Predictions of a model fitted to DFT for possibly hypothetical materials (not calculations):

Calculations on F₇PSr in P-1 with ML-HSE06 hybrid DFT yield an estimated band gap of 9.18 eV.
Calculations on Ca3BN3 in P4/mmm with ML-HSE06 hybrid DFT yield an estimated band gap of 1.27 eV.
Calculations on C₁₈H₂₂MgO₁₄ in P-1 with ML-HSE06 hybrid DFT yield an estimated band gap of 3.81 eV.
With ML-HSE06+D3, we obtain for Na₃Sb₃Se₈V₂ in Immm an estimated band gap of 0.81 eV.